Calculated results with some random noise added

Compound	Symmetry	System	Functional	Energy lowering upon pairing, Al_Hf(-1) + v_O(0) → Al_Hf–v_O(-1) [eV]
HfO2	Pca21	Al on Hf's site next to a vacancy of O	approximate HSE06	-0.12